{"formula": "Li₂InSr", "sg": "Fm3̄m, No. 225", "xc": "ML-r2SCAN meta-GGA", "energy of formation [eV per atom]": -0.28}
{"formula": "Rb₇GeSn₈", "sg": "I2₁2₁2₁, No. 24", "xc": "ML-r²SCAN+rVV10", "energy of formation [eV per atom]": -0.30}
{"formula": "BaCa₉Mg₄Zn₂Ga₄", "sg": "Pm, No. 6", "xc": "ML-r2SCAN meta-GGA", "energy of formation [eV per atom]": -0.28}
{"formula": "La₁₅Al₃Ge₂", "sg": "P4/mmm, No. 123", "xc": "ML-r2SCAN meta-GGA", "energy of formation [eV per atom]": -0.33}